Estimates, from a fitted model

Columns: ML-estimated bulk modulus [GPa]; ML-estimated Debye temperature [K]; ML-estimated mean atomic volume [Å³]
calcium holmium copper oxide CaHo2CuO5 = 137, 416, 12.70
Sr2TbGaCu2O7 = 112, 417, 13.00
P-1 Mg2NiTe4O10Cl2 = 39.5, 295, 15.73
Sc-Sn compound Sc5Sn4 = 75, 303, 23.2
Al-Co-W-Sr compound Al0.8Co6.32W0.704Sr0.176 = 181, 392, 12.17
PPt5Ni = 251, 241, 14.29
sodium gadolinium beryllium fluoride Na6Gd2BeF14 = 53, 365, 13.17
Fe2.925Ca0.081Mg0.069Cr1.9Si2.95C0.05O12 = 171, 650, 10.01
holmium barium tantalum oxide HoBa2TaO6 = 156, 427, 15.05
osmium carbide OsC2 = 379, 605, 9.44
Eu-W compound EuW6 = 217, 288, 17.49
cobalt hydride CoH2 = 145, 607, 5.79
CdSe0.19Te0.81 = 43.5, 163, 32.2
Ti2CuC = 148, 465, 12.85
strontium nickel titanium oxide Sr3NiTiO6 = 126, 450, 13.20
titanium iridium oxide Ti0.9Ir0.1O2 = 212, 628, 10.72
barium oxide Ba2O = 15.9, 124, 41.3
Sr0.1Ba0.9NiGe2O6 = 88, 388, 13.59
NRb = 16.7, 168, 26.1
Cr2GeO4 = 133, 496, 11.15
FeSiTe3 = 32.5, 187, 26.9
Lu4SiIr4O16 = 196, 363, 11.57
Si0.37Ge0.63Te2 = 22.0, 162, 31.7
Ti2Si3SnGe3C = 113, 439, 16.66